## Er3Cu2In3 (P-62m, no. 189), neutral In monovacancy, In-rich
ML-DFT-r2SCAN results
formation energy: 1.98 eV

## α-In2Se3 monolayer (octahedral In down) supported on 1T-TaSe2
ML-r2SCAN+rVV10 with HSE06 band edges results
remark: this method failed a lab check
electron barrier: -0.13 eV

## MgHgSi2P4 (I-4, no. 82), substitutional Li on the Hg site
ML-DFT-HSE06 results
remark: further charges may be stable
transition level above valence band (0/-1): 0.06 eV

## WOsBe (Ima2, no. 46)
ML-r2SCAN, quasi-harmonic to first order results
mean linear thermal expansion at 300 K by r2SCAN: 5.5 10⁻⁶/K

## SmCdGa (P-62m, no. 189), (10-10) slab
ML-DFT-r2SCAN results
surface energy: 1.29 J/m2

## ErGa2 on top of BeTe(110)
ML-DFT-r2SCAN results
interface energy: 0.13 J/m²

## Mn5CuCr6N12 (P4mm, no. 99), neutral N monovacancy, N-rich
ML-DFT-r2SCAN results
formation energy: 0.39 eV

## NaY2CuSe4 (Pmc21, no. 26)
ML-DFT-r2SCAN results
shear modulus: 26.8 GPa

## CuHgOS (R3m, no. 160)
ML-r2SCAN+rVV10 results
formation energy: -0.35 eV/atom

## YScAg2SeS3 (P-1)
ML-r2SCAN and r2SCAN+rVV10 results
electronic permittivity: 7.74

## AlAs2O6 (P63, no. 173), Al vacancy diffusion, ion charge: 1, path: the easiest
ML-HSE06 on a learned potential's paths results
migration barrier: 2.22 eV

## Mn6Si5 (Ibam, no. 72)
ML-DFT-r2SCAN results
formation energy: -0.29 eV/atom

## SbO(AsO4) (P212121, no. 19), substitutional W on the Sb site
ML-r2SCAN with HSE06 band edges results
remark: further charges may be stable
transition level above valence band (+1/0): 3.16 eV

## Fe8RuS8 (Fm-3m)
ML-DFT-r2SCAN results
shear modulus: 50 GPa

## a-As22Ga8S19Te51
ML-r2SCAN+D3 results
remark: a learned potential made the glass
estimated gap without tail states: 1.08 eV

## V(110) on top of rutile-structured GeO2(110)
ML-r2SCAN+rVV10 with HSE06 band edges results
electron barrier: 0.45 eV

## Al0.4375In0.5625P/Ga0.6875In0.3125As heterojunction, pseudomorphic on InP(110)
ML-HSE06+SOC results
remark: this method failed a lab check
hole barrier from the first layer into the second: -0.61 eV

## RbTlBi4Br7Cl7 (Cmmm), (010) surface, from the bulk band edges
ML-DFT-HSE06 results
ionization potential: 7.13 eV

## CaBeO2 (I-42d, no. 122), (102) slab
ML-r2SCAN+rVV10 results
surface energy: 1.19 J/m2

## BaLaAuSeS2 (Cmcm, no. 63)
ML-r2SCAN+rVV10 results
formation energy: -1.84 eV/atom

## ZnSi2Sn (Cmcm, no. 63), interstitial Si diffusion, path: the easiest
ML-r2SCAN on a learned potential's paths results
migration barrier: 0.47 eV

## BiOI monolayer supported on Ir(110)
ML-r2SCAN+rVV10 results
unrelaxed work of separation: 0.97 J/m²

## TlSbS2 (P-1), at 300 K
ML-DFT-r2SCAN results
isotopically pure lattice thermal conductivity: 0.63 W/(m K)

## Fr2(OH)Cl (P21/m, no. 11)
ML-DFT-r2SCAN results
hole mass: 6.4 m_e